Estimates for ideal, clean interfaces

Calculations on Pnma SrHfO3(101) on P-42m AgIn5Se8(001) with estimated r2SCAN+rVV10 yield an interface separation energy of 0.69 J m⁻².
Calculations on hexagonal LaCu2(0001) with an orthorhombic HfSi(210) overlayer with estimated r2SCAN+rVV10 yield an interface separation energy of 2.65 J m⁻².
With estimated r2SCAN+rVV10, we obtain for tetragonal CuInS2(110) with an orthorhombic ScGe2(010) overlayer (remark: this method failed a lab check: work of separation) an interface separation energy of 1.66 J m⁻².
With estimated r2SCAN+rVV10, we obtain for Fm-3m Ag(111) on Fddd SrN6(011) (remark: this method failed a lab check: work of separation) an interface separation energy of 0.44 J m⁻².